Surrogate-model predictions

| formula | system | functional | charge-neutral pair binding energy [eV] |
|---|---|---|---|
| germanium | Cd_Ge substitutional defect next to the Li interstitial | ML-predicted HSE06 | 1.47 |